{"formula": "BaAl2O4", "sg": "Cmcm", "xc": "ML-r2SCAN", "second-order elastic constant C33 [GPa]": 185}
{"formula": "Ca2LiBiSe4", "sg": "P2/m", "xc": "ML-r2SCAN+rVV10", "second-order elastic constant C33 [GPa]": 83}
{"formula": "Pd2Cu2N", "sg": "P4/mbm", "xc": "ML-r2SCAN", "second-order elastic constant C33 [GPa]": 263}
{"formula": "FeCuCa6", "sg": "P4/mmm", "xc": "ML-r2SCAN", "second-order elastic constant C33 [GPa]": 37}
{"formula": "Y3Mg2Al7", "sg": "R-3m", "xc": "ML-r2SCAN", "second-order elastic constant C33 [GPa]": 155}
{"formula": "Ca5Fe3As2P3Pd6", "sg": "Pnma", "xc": "ML-r2SCAN", "second-order elastic constant C33 [GPa]": 150}
{"formula": "YNa2GaS4", "sg": "P1", "xc": "ML-r2SCAN", "second-order elastic constant C33 [GPa]": 64}
{"formula": "CaU2O2Cl10", "sg": "P-1", "xc": "ML-r2SCAN+rVV10", "second-order elastic constant C33 [GPa]": 28}
{"formula": "Ca3Pt7Si4", "sg": "C2/m", "xc": "ML-r2SCAN", "second-order elastic constant C33 [GPa]": 222}
{"formula": "Th2FeB2", "sg": "Cmmm", "xc": "ML-r2SCAN", "second-order elastic constant C33 [GPa]": 170}
{"formula": "Sc4CoZn3", "sg": "P4/mmm", "xc": "ML-r2SCAN", "second-order elastic constant C33 [GPa]": 121}
{"formula": "YbCo2", "sg": "P63/mmc", "xc": "ML-r2SCAN", "second-order elastic constant C33 [GPa]": 162}
{"formula": "AgSbMo3PdS9", "sg": "P212121", "xc": "ML-r2SCAN", "second-order elastic constant C33 [GPa]": 69}
{"formula": "Ba2SrAg3O6", "sg": "P4/mmm", "xc": "ML-r2SCAN", "second-order elastic constant C33 [GPa]": 117}
{"formula": "Ca2LaSc4V7O18", "sg": "P-1", "xc": "ML-r2SCAN+U", "second-order elastic constant C33 [GPa]": 285}
{"formula": "Ca2CrSnO6", "sg": "P4/mmm", "xc": "ML-r2SCAN+U", "second-order elastic constant C33 [GPa]": 332}
{"formula": "ThNi2As2", "sg": "P4/nmm", "xc": "ML-r2SCAN", "second-order elastic constant C33 [GPa]": 221}
{"formula": "NGeO4", "sg": "I41md", "xc": "ML-r2SCAN", "second-order elastic constant C33 [GPa]": 279}
{"formula": "TlSi15As", "sg": "P3m1", "xc": "ML-r2SCAN", "second-order elastic constant C33 [GPa]": 76}
{"formula": "Ca6Gd3Sb2NO5", "sg": "Amm2", "xc": "ML-r2SCAN", "second-order elastic constant C33 [GPa]": 135}
{"formula": "MnPdTe4", "sg": "C2/m", "xc": "ML-r2SCAN", "second-order elastic constant C33 [GPa]": 80}
{"formula": "Zn2Ir4SnGe", "sg": "P4/mmm", "xc": "ML-r2SCAN", "second-order elastic constant C33 [GPa]": 274}
{"formula": "Ba2NaSi4As5", "sg": "C2", "xc": "ML-r2SCAN+rVV10", "second-order elastic constant C33 [GPa]": 69}
{"formula": "Y4Cu6AuC2S5", "sg": "P-6m2", "xc": "ML-r2SCAN", "second-order elastic constant C33 [GPa]": 185}
{"formula": "Mg4In3Ag6", "sg": "Amm2", "xc": "ML-r2SCAN", "second-order elastic constant C33 [GPa]": 99}
{"formula": "Ni3(AsO4)2", "sg": "P21/c", "xc": "ML-r2SCAN+U", "second-order elastic constant C33 [GPa]": 212}
{"formula": "V6AuSb", "sg": "R-3m", "xc": "ML-r2SCAN", "second-order elastic constant C33 [GPa]": 259}
{"formula": "Bi2NbS6", "sg": "C2/m", "xc": "ML-r2SCAN+rVV10", "second-order elastic constant C33 [GPa]": 55}
{"formula": "La4IrNi2", "sg": "C2/m", "xc": "ML-r2SCAN", "second-order elastic constant C33 [GPa]": 59}
{"formula": "SrMg2CdFe5O14", "sg": "F-43m", "xc": "ML-r2SCAN+U", "second-order elastic constant C33 [GPa]": 244}
{"formula": "Sc2Pt2In3", "sg": "P21", "xc": "ML-r2SCAN", "second-order elastic constant C33 [GPa]": 146}
{"formula": "LaYPtCu", "sg": "Amm2", "xc": "ML-r2SCAN", "second-order elastic constant C33 [GPa]": 107}